Crystal	Symmetry	Case	Theory	Remark	Result
Si0.8Ta0.2O1.53N0.38/ML MoS2 gate stack	-	-	ML-r²SCAN with hybrid band edges	a learned potential made the glass; this method failed a lab check	conduction band offset (Si0.8Ta0.2O1.53N0.38 relative to MoS2) 1.90 eV
HfYOx glass (Hf:Y = 83:17)	-	-	ML-DFT (r2SCAN)	a learned potential made the glass	εs 19.3
diamond(111)/LaGa2 interface	-	-	ML-r²SCAN with HSE06 band edges	this method failed a lab check	Schottky barrier height for electrons 3.95 eV
tetragonal ZnCd2MgTe4	I-4	point defect O(Mg), growth conditions giving the lowest defect formation energy	ML-r²SCAN+rVV10 with HSE06 band edges	further charges may be stable	formation energy for EF in the middle of the band gap 2.99 eV
amorphous C80B20 oxynitride with 52% N	-	-	ML-r²SCAN+rVV10	a learned potential made the glass	density ρ 3.20 g/cm3
orthorhombic AlPrBaO4	P212121	-	ML-DFT (r2SCAN)	-	hole effective mass mp* 3.9 m0
F-43m CuI(110) on F-43m ZnS(110)	-	-	ML-r²SCAN+rVV10	this method failed a lab check	work of separation 0.36 J/m2
monoclinic copper(I) sulfide (0 1 0)	C2/c	-	ML-DFT (r2SCAN)	-	E_surf 0.29 J/m2